Estimated by a model fitted to DFT

Task: estimate the ML-predicted r2SCAN+rVV10 result for a film of V2AlC(0001) on Ru4Si3(010).
Answer: work per unit area to separate the interface into two free surfaces 5.24 J m⁻²

Task: estimate the ML-predicted r2SCAN+rVV10 result for a film of TlF(100) on AlN(10-10).
Answer: work per unit area to separate the interface into two free surfaces 0.56 J m⁻²

Task: estimate the ML-predicted r2SCAN+rVV10 result for a film of Tl(0001) on Y6WO12(11-20) (remark: this method failed a lab check: work of separation).
Answer: work per unit area to separate the interface into two free surfaces 0.67 J m⁻²

Q: What does ML-predicted r2SCAN+rVV10 give for a film of Rh(100) on SiSe2(110) (remark: this method failed a lab check: work of separation)?
A: The work per unit area to separate the interface into two free surfaces is 1.2 J m⁻².

Q: What does ML-predicted r2SCAN+rVV10 give for a film of Pr(0001) on ScAlO3(110) (remark: this method failed a lab check: work of separation)?
A: The work per unit area to separate the interface into two free surfaces is 1.68 J m⁻².

Q: What does ML-predicted r2SCAN+rVV10 give for a film of WO3(001) on cubic SrZrO3(100)?
A: The work per unit area to separate the interface into two free surfaces is 0.5 J m⁻².

Q: What does ML-predicted r2SCAN+rVV10 give for a film of FePt(001) on ZrW2(111)?
A: The work per unit area to separate the interface into two free surfaces is 5.47 J m⁻².

Q: What does ML-predicted r2SCAN+rVV10 give for a film of Ta5Ge3(110) on CaTi2O4(001)?
A: The work per unit area to separate the interface into two free surfaces is 2.72 J m⁻².

Q: What does ML-predicted r2SCAN+rVV10 give for a film of Ta2Te3(20-1) on NaF(100) (remark: this method failed a lab check: work of separation)?
A: The work per unit area to separate the interface into two free surfaces is 0.26 J m⁻².

Task: estimate the ML-predicted r2SCAN+rVV10 result for a film of W2C(010) on IrO2(101).
Answer: work per unit area to separate the interface into two free surfaces 4.45 J m⁻²

Q: What does ML-predicted r2SCAN+rVV10 give for Sr(111) bonded to IrO2(110) (remark: this method has passed no lab check, and failed one on pairs that react)?
A: The reversible work per unit area to separate the interface into two free surfaces is 3.53 J m⁻².

Task: estimate the ML-predicted r2SCAN+rVV10 result for a film of SmRh(100) on rhombohedral Al2O3(01-12) (remark: this method failed a lab check: work of separation).
Answer: work per unit area to separate the interface into two free surfaces 2.25 J m⁻²

Q: What does ML-predicted r2SCAN+rVV10 give for P-4m2 AlInP2(112) [zincblende (110)] on F-43m HoAuSn(110)?
A: The work per unit area to separate the interface into two free surfaces is 1.54 J m⁻².

Task: estimate the ML-predicted r2SCAN+rVV10 result for a film of VRh3(100) on Ca2Ta2O7(100) (remark: this method failed a lab check: work of separation).
Answer: work per unit area to separate the interface into two free surfaces 1.51 J m⁻²

Task: estimate the ML-predicted r2SCAN+rVV10 result for P63/mmc Cd(0001) on Fm-3m Co2FeAl(111).
Answer: work per unit area to separate the interface into two free surfaces 2.39 J m⁻²

Task: estimate the ML-predicted r2SCAN+rVV10 result for P-3m1 MgBe2N2(0001) on R-3m B6P(0001).
Answer: work per unit area to separate the interface into two free surfaces 2.04 J m⁻²

Q: What does ML-predicted r2SCAN+rVV10 give for Zn(0001) on W2C(111) (ζ-Fe2N structure) (remark: this method has passed no lab check, and failed one on pairs that react)?
A: The reversible work per unit area to separate the interface into two free surfaces is 2.56 J m⁻².

Task: estimate the ML-predicted r2SCAN+rVV10 result for a film of ZrRh3(100) on Ta4AlC3(0001).
Answer: work per unit area to separate the interface into two free surfaces 5.91 J m⁻²

Q: What does ML-predicted r2SCAN+rVV10 give for Pm-3m Sr3SnO(100) on Pm-3m Sr3BiN(100) (remark: this method failed a lab check: work of separation)?
A: The work per unit area to separate the interface into two free surfaces is 1.09 J m⁻².

Task: estimate the ML-predicted r2SCAN+rVV10 result for Fd-3m YPt2(110) on Fd-3m LuRh2(110).
Answer: work per unit area to separate the interface into two free surfaces 4.28 J m⁻²

Task: estimate the ML-predicted r2SCAN+rVV10 result for a film of Pt(100) on Bi(01-15).
Answer: work per unit area to separate the interface into two free surfaces 2.82 J m⁻²

Q: What does ML-predicted r2SCAN+rVV10 give for a film of Rb2SnCl6(100) on SrCl2(110)?
A: The work per unit area to separate the interface into two free surfaces is 0.25 J m⁻².

Task: estimate the ML-predicted r2SCAN+rVV10 result for Ca(111) on C(111) (diamond structure) (remark: this method failed its lab check).
Answer: reversible work per unit area to separate the interface into two free surfaces 1.62 J m⁻²

Q: What does ML-predicted r2SCAN+rVV10 give for a film of Hf3Si2(110) on Ti3Se4(10-10)?
A: The work per unit area to separate the interface into two free surfaces is 2.91 J m⁻².

Task: estimate the ML-predicted r2SCAN+rVV10 result for a film of BaZrO3(110) on monoclinic HfO2(11-1).
Answer: work per unit area to separate the interface into two free surfaces 2.1 J m⁻²

Task: estimate the ML-predicted r2SCAN+rVV10 result for a film of Nb2GaC(0001) on InS(010) (remark: this method failed a lab check: work of separation).
Answer: work per unit area to separate the interface into two free surfaces 3.76 J m⁻²

Q: What does ML-predicted r2SCAN+rVV10 give for a film of PtGe2(110) on Pt5Se4(001)?
A: The work per unit area to separate the interface into two free surfaces is 1.39 J m⁻².

Task: estimate the ML-predicted r2SCAN+rVV10 result for Ce(111) bonded to PbF2(111) (remark: this method failed a lab check: a work of adhesion's change between two substrates).
Answer: reversible work per unit area to separate the interface into two free surfaces 1.7 J m⁻²

Q: What does ML-predicted r2SCAN+rVV10 give for a film of SrSb2O6(11-20) on cubic HfO2(111)?
A: The work per unit area to separate the interface into two free surfaces is 1.91 J m⁻².

Task: estimate the ML-predicted r2SCAN+rVV10 result for a film of YB2(10-10) on PdSi(101).
Answer: work per unit area to separate the interface into two free surfaces 3.23 J m⁻²

Q: What does ML-predicted r2SCAN+rVV10 give for TiAl(101) bonded to Sc2O3(110) (remark: this method failed a lab check: a work of adhesion's change between two substrates)?
A: The reversible work per unit area to separate the interface into two free surfaces is 1.58 J m⁻².

Q: What does ML-predicted r2SCAN+rVV10 give for Sc(0001) bonded to TiSi(110) (remark: this method has passed no lab check, and failed one on pairs that react)?
A: The reversible work per unit area to separate the interface into two free surfaces is 2.91 J m⁻².